| crystal | space group | case | method | remark | result |
|---|---|---|---|---|---|
| Pm-3m Pd3Sn(100) on P4/nmm LaCuOS(001) | - | - | ML-r2SCAN+rVV10 with HSE06 band edges | this method failed a lab check | Ec − EF at the interface 2.08 eV |
| NF₇C | R3m | - | ML-HSE06 | - | predicted Eg 9.58 eV |
| RaI₂O₆ | P-1 | - | ML-r2SCAN | - | average electron effective mass 1.84 mₑ |
| TaHf₃N | Pmn2₁ | (010) surface plane | ML-r2SCAN | - | vacuum work function 3.54 eV |
| RuSn₂AgLa₆ | Pm | - | ML-r2SCAN | - | heat of formation -0.56 eV atom⁻¹ |
| Ge₂₃SiO₄₈ | C2 | vacancy-mediated Ge self-diffusion, ion charge: -1, path: the easiest | ML-r2SCAN on a learned potential's paths | - | migration barrier 1.73 eV |
| SnBiLiS₄ | P4/nnc | - | ML-r2SCAN+rVV10 | - | bulk modulus B0 34.1 GPa |
| amorphous Hf₀.₈Al₀.₂O₁.₉ gate dielectric on SiGe | - | - | ML-r2SCAN with hybrid band edges | a learned potential made the glass; this method failed a lab check | Ec(Hf₀.₈Al₀.₂O₁.₉) - Ec(SiGe) 2.11 eV |
| Zn₃Fe₂ | I4/mmm | (001) surface plane | ML-r2SCAN | - | surface energy per unit area 1.17 J/m² |
| SrMgF4 | Cmc21 | Li on Sr's site | ML-HSE06 | further charges may be stable | acceptor level (0/-1) above Ev 1.30 eV |
| cubic MgAg(111)/hexagonal Tl(0001) | - | - | ML-r2SCAN+rVV10 | this method failed a lab check | work of separation W_sep 1.36 J/m² |
| Mg4TaMnPd4Rh10 | P4/mmm | - | ML-r2SCAN | - | predicted Eg 0.00 eV |
| BiLuCa₃O₆ | I4/mmm | - | ML-r2SCAN | - | bulk modulus B0 108 GPa |
| I4/mmm In(110) on P-1 HfZrO4(001) [baddeleyite (001)] | - | - | ML-r2SCAN+rVV10 with HSE06 band edges | this method failed a lab check | Ec − EF at the interface 1.25 eV |
| K2GeN2 | Ibam | - | ML-HSE06 | - | predicted Eg 3.15 eV |
| U₆LaAc₂Rb₉Te₁₈ | P1 | - | ML-r2SCAN | - | shear modulus 13.7 GPa |
| amorphous SiB₁.₀₄C₁.₁₆N₀.₈ (2.284 g/cm3) | - | - | ML-r2SCAN+rVV10 | a learned potential made the glass | formation energy per atom (E_form) -0.13 eV atom⁻¹ |
| α-Cr | - | isolated As solute atom | ML-r2SCAN | - | solution energy referenced to the solute's elemental chemical potential 0.46 eV |
| LuY(PO4)2 | I-4m2 | - | ML-r2SCAN | - | r2SCAN electronic dielectric constant 3.12 |
| BaWO₄(101) (scheelite structure)/Pt(001) interface | - | - | ML-r2SCAN+rVV10 | this method failed a lab check | work of separation W_sep 0.72 J/m² |
| Ac2TcO5 | I4/m | Ho on Tc's site | ML-r2SCAN with HSE06 band edges | further charges may be stable; 4f levels left out | donor level (+1/0) above Ev 0.60 eV |
| ZnCuAgSiTe₄ | I-4 | Li replacing Zn | ML-r2SCAN+rVV10 with HSE06 band edges | further charges may be stable | acceptor level (0/-1) above Ev 0.04 eV |
| ScPtCuSn | F-43m | neutral Cu vacancy, Cu-rich | ML-r2SCAN | - | defect formation energy -0.31 eV |
| amorphous Sn35In12Se34Te19 | - | - | ML-r2SCAN+rVV10 | a learned potential made the glass | formation energy per atom (E_form) -0.26 eV atom⁻¹ |